# Approximate values from a learned model for possibly hypothetical materials

When Ga2SiS5 in P-1 is calculated with ML-r2SCAN, quasi-harmonic to first order, the mean linear thermal expansion coefficient at 300 K from r2SCAN is 13.0 ppm/°C.
When silver hopping between interstitial positions in AgCoO2 in R-3m (ion charge: 1, path: the easiest) is calculated with ML-r2SCAN on a learned potential's paths, the migration energy is 0.20 eV.
We ran an ML model of the study of adsorption in HSE06+D4 (starting from r2SCAN's structures) on the (0001) face of Ga2InN in P63/mmc and found that its E_ads of CO (HSE06+D4) is -0.25 eV.
When germanium-site aluminum in MgGeO3 in Cmcm is calculated with ML-r2SCAN with HSE06 band edges (remark: further charges may be stable), the (0/-1) defect level above the top of the valence band is 1.42 eV.
When Ba3Fe3O6(AsO4) in P213 is calculated with ML-DFT-HSE06, the estimated energy gap is 3.54 eV.
When MnC12N4H8S2Cl2 in P-1 is calculated with ML-r2SCAN+rVV10 and HSE06, the static relative permittivity is 4.47.
When β-AlGaO3/β-AlInxGa1−xO3 (x = 0.5) (substrate: β-AlGaO3(−201)) is calculated with an ML model of a dielectric-dependent hybrid + spin-orbit coupling (remark: this method failed a lab check), the conduction-band offset (β-AlIn0.5Ga0.5O3 minus β-AlGaO3) is -0.71 eV.
When Mg3YPt2 in C2/m is calculated with ML-DFT-r2SCAN, the rigidity modulus is 28.4 GPa.
When IrRe on amorphous Al2O3 with 4.5 O/nm² between them is calculated with ML-DFT-r2SCAN (remark: a learned potential made the glass; this method failed a lab check), the EWF is 5.39 eV.
When Ta2FeCoCu2Al2 in P-4m2 is calculated with ML-DFT-r2SCAN, the estimated energy gap is 0.00 eV.
When NiSi(210) (MnP structure) with an Ag(111) overlayer is calculated with ML-r2SCAN+rVV10 (remark: this method failed a lab check), the interfacial cleavage energy is 2.26 J m-2.
When P-3m1 Ge2Sb2Te5(0001) grown on I-42d CdSnAs2(110) is calculated with ML-r2SCAN+rVV10 with HSE06 band edges, the valence-band offset (Ge2Sb2Te5 minus CdSnAs2) is 0.17 eV.
We ran ML-DFT-r2SCAN on PrCo2In in Pmma and found that its resistivity ρ at 300 K is 64 μΩ·cm.
We ran ML-HSE06 + spin-orbit coupling on ZnS1−xTex (x = 0.4375)/GaP (substrate: ZnS0.9375Se0.0625(001)) (remark: this method failed a lab check) and found that its conduction-band offset (GaP minus ZnS0.5625Te0.4375) is -0.04 eV.
We ran ML-r2SCAN+rVV10 with HSE06 band edges on C2 Ni5Ge3(001) on I4/mmm Na4OI2(001) (remark: this method failed a lab check) and found that its n-type SBH is 1.80 eV.
We ran ML-r2SCAN with HSE06 band edges on a tellurium vacancy in Pm6TeO12 in R-3 (at the chemical potential limit most favorable to the defect) (remark: further charges may be stable) and found that its defect formation energy at mid-gap is 7.53 eV.
When Tl3MoCl7 in Cm is calculated with ML-r2SCAN+U, the electron effective mass m* is 3.1 mₑ.
We ran ML-DFT-r2SCAN on the (11-2) face of ZrNb2C2 in C2/m and found that its work function φ is 3.80 eV.
When Ge6CuIn in P4/mmm is calculated with ML-DFT-r2SCAN, the rigidity modulus is 29.9 GPa.
When Na2CdGeTe2S2 in C2 (at T = 300 K) is calculated with ML-DFT-r2SCAN, the lattice thermal conductivity without isotope scattering is 0.63 W/m-K.
When melt-quenched amorphous Si0.73Sc0.19Ti0.08OxNy (N/(N+O) = 0.14) is calculated with an ML model of a learned potential, the mass per unit volume is 2.64 g/cm3.
When a thorium self-interstitial in PdThS3 in Pnma (at the chemical potential limit most favorable to the defect) is calculated with ML-r2SCAN with HSE06 band edges (remark: further charges may be stable), the defect formation energy at mid-gap is 3.97 eV.
We ran ML-DFT-HSE06 on N on Se's site in Sr(SeCN)2 in C2/c (remark: further charges may be stable) and found that its (+1/0) defect level above the top of the valence band is 0.63 eV.
We ran ML-r2SCAN with HSE06 band edges on bismuth-site oxygen in half-Heusler DyNiBi (remark: further charges may be stable; 4f levels left out) and found that its (0/-1) defect level above the top of the valence band is 0.13 eV.